Sn3In4Sb9C4 (Pm-3m) was studied in ML-r²SCAN, where its shear modulus μ equals 29.0 GPa.
Within ML-r²SCAN, the (0001) surface of HfZrGe4N8 (P-3m1) is found to have an IP of 6.99 eV.
A Sr monovacancy in ZnSr17AsP10F3 (P-1) (under the most favorable growth conditions for the defect) was studied in ML-r2SCAN with HSE06 band edges (remark: further charges may be stable), where its defect formation enthalpy with the Fermi energy at midgap equals 2.17 eV.
The (201) surface of TbRuSi (Pnma) was studied in ML-r²SCAN, where its E_surf equals 1.59 J/m^2.
TiAlN2(001) [rock salt (100)] with a Pt2Ge(10-10) overlayer was studied in ML-r2SCAN+rVV10 (remark: this method failed a lab check), where its ideal work of separation equals 3.01 J/m^2.
Within ML-r2SCAN+rVV10, C7H4N3OTl (P21/c) is found to have a CBM effective mass of 4.0 m_e.
Within ML-r²SCAN, NpKRb2F6 (P-1) is found to have a ΔE_f of -3.39 eV per atom.
Zr4Th3Hf2S18 (P-1) was studied in ML-r²SCAN, where its shear modulus μ equals 21.1 GPa.
Al in dilute solid solution in fcc Ni was studied in ML-r²SCAN, where its solution enthalpy referenced to the pure solute element equals -1.50 eV.
Within ML-r2SCAN+rVV10, Ta2Ag3Rb3S8 (C2/c) is found to have a predicted band gap E_g of 2.57 eV.
Cs3MgCO7N (P21/m) was studied in ML-r²SCAN (remark: without LO-TO splitting), where its highest Γ-point phonon frequency equals 1676 cm-1.
The Cl self-interstitial in COSCl2 (P21/c) was studied in ML-DD-RSH-CAM (remark: further charges may be stable), where its (+1/0) defect level above the top of the valence band equals 2.43 eV.